compound, space group, case, method, migration barrier [eV]
La2Te (lanthanum telluride), Cmcm, "migration of the Te vacancy, path: the easiest", ML-r²SCAN+rVV10 on a learned potential's paths, 1.68
AgZn2GaO4 (silver zinc gallium oxide), I-42m, "migration of the Ag vacancy, ion charge: 1, path: the easiest", ML-r²SCAN on a learned potential's paths, 0.84
ZrPdPtZn intermetallic, I-4m2, "migration of the Zn vacancy, path: the easiest", ML-r²SCAN on a learned potential's paths, 1.27
Mn3Fe2W(PO4)6, P1, "W migration by the vacancy mechanism, charge: 2, path: the easiest", ML-r²SCAN on a learned potential's paths, 2.39
Y2Mo4O15 (yttrium molybdenum oxide), P21/c, "migration of the Mo interstitial, ion charge: 2, path: the easiest", ML-HSE06 on a learned potential's paths, 1.50
Cs3NaNp3S8 (cesium sodium neptunium sulfide), R-3m, "migration of the Cs vacancy, ion charge: 2, path: the easiest", ML-HSE06 on a learned potential's paths, 0.61
MgNi3Mo4O16, I41/a, "Ni migration by the vacancy mechanism, charge: 2, path: the easiest", ML-r²SCAN on a learned potential's paths, 1.76
Ti3Co5 intermetallic, Cmmm, "migration of the Co vacancy, path: the easiest", ML-r²SCAN on a learned potential's paths, 1.32
La3CaSeO8, P-1, "migration of the O vacancy, ion charge: -2, path: the easiest", ML-r²SCAN on a learned potential's paths, 0.75
YGe2Si6O, R-3m, "migration of the Y vacancy, ion charge: 3, path: the easiest", ML-r²SCAN on a learned potential's paths, 2.67
MgZrN2 (magnesium zirconium nitride), Pna21, "migration of the Mg vacancy, ion charge: 2, path: the easiest", ML-r²SCAN on a learned potential's paths, 1.41
Mo2TeSe3, Pbcm, "migration of the Mo interstitial, ion charge: 1, path: the easiest", ML-r²SCAN+rVV10 on a learned potential's paths, 1.00
NaNd2FeO6 (sodium neodymium iron oxide), P21, "migration of the Nd vacancy, ion charge: 2, path: the easiest", ML-HSE06 on a learned potential's paths, 2.38
AuAlO3 (gold aluminum oxide), Pnma, "migration of the O vacancy, ion charge: -2, path: the easiest", ML-r²SCAN on a learned potential's paths, 1.41
Mg13Sc14P3Pd3, Pnma, "migration of the Pd interstitial, path: the easiest", ML-r²SCAN on a learned potential's paths, 0.97
PdCN2, I-42d, "migration of the Pd interstitial, ion charge: 2, path: the easiest", ML-r²SCAN on a learned potential's paths, 0.46
HBe2BO3F2, C2, "migration of the H vacancy, ion charge: 1, path: the easiest", ML-r²SCAN on a learned potential's paths, 1.11
Ca2La2Y15 intermetallic, Pbcn, "migration of the Y vacancy, path: the easiest", ML-r²SCAN on a learned potential's paths, 0.66
EuAsS, Pnma, "migration of the S vacancy, path: the easiest", ML-r²SCAN on a learned potential's paths, 1.18
TiC (titanium(IV) carbide), Fm-3m, "migration of the C vacancy, path: the easiest", ML-r²SCAN on a learned potential's paths, 4.39
wurtz-stannite CZSiS, -, "migration of the Cu interstitial, ion charge: 1, path: the easiest", ML-r²SCAN on a learned potential's paths, 0.16
Au2Rh2CuCoFe6, P4/mmm, "migration of the Rh vacancy, path: the easiest", ML-r²SCAN on a learned potential's paths, 1.63
SrHfO3, Pnma, "Sr migration by the vacancy mechanism, charge: 2, path: the easiest", ML-HSE06 on a learned potential's paths, 3.40
C4H8N2O5, Pnma, "migration of the H vacancy, ion charge: 2, path: the easiest", ML-HSE06 on a learned potential's paths, 0.60